Estimates from a network trained on simulations for materials that may not exist (not simulated directly).

[ML-HSE06] Cl₅KZn (C2/c): estimated band gap = 2.91 eV
[ML-HSE06] Cd₂O₈Ti₃ (P6₃mc): estimated band gap = 4.06 eV
[ML-HSE06] Ag₃Ca₃Nb₃O₁₈TiZr₂ (R3): estimated band gap = 3.76 eV
[ML-HSE06] B₄LuO₁₂Y₃ (R32): estimated band gap = 6.76 eV
[ML-HSE06] Rb2Tl2PdO6 (C2/m): estimated band gap = 2.59 eV
[ML-HSE06] CCaCr₂Zn₂ (P4/mmm): estimated band gap = 0.00 eV
[an ML model of an optimally tuned hybrid with spin-orbit coupling] Ge2BiAsTe3 (P1): estimated band gap = 0.72 eV
[ML-HSE06] Al₂Hf₃K₃O₁₅Rb₉ (I4/mmm): estimated band gap = 3.86 eV
[ML-DD-RSH-CAM with spin-orbit coupling] Cs₂F₅NaNbO (I4mm): estimated band gap = 5.76 eV
[ML-HSE06 with spin-orbit coupling] InAsSe (Pbam): estimated band gap = 1.26 eV
[ML-HSE06] CuInO₃ (C2/m): estimated band gap = 1.95 eV
[ML-G0W0 with spin-orbit coupling] Zn7P10 (Fdd2): estimated band gap = 2.04 eV